Values estimated by a neural network.

ML-r2SCAN+rVV10 with HSE06 band edges run on triclinic BiGeSe₄ (P1̄), Sc_Ge, optimal growth conditions for forming the defect (remark: further charges may be stable) finished: formation energy (EF = Eg/2) = 0.92 eV
an ML model of the study of a defect (r2SCAN, against HSE06's band edges) run on monoclinic Bi₂W₃O₁₂ (P2₁/c), Hgᵢ (remark: further charges may be stable) finished: defect formation energy (DFE) with EF at the center of the band gap, under defect-favoring growth conditions = 0.85 eV
ML-r2SCAN with HSE06 band edges run on Zn15Te6Se5S4 (Cc), Zn vacancy, in the growth that favours it most (remark: further charges may be stable) finished: formation energy (EF = Eg/2) = 0.64 eV
ML-r2SCAN with HSE06 band edges run on orthorhombic SrCa₂Se₆O₁₅ (Aem2), Ca_Se, optimal growth conditions for forming the defect (remark: further charges may be stable) finished: formation energy (EF = Eg/2) = 2.12 eV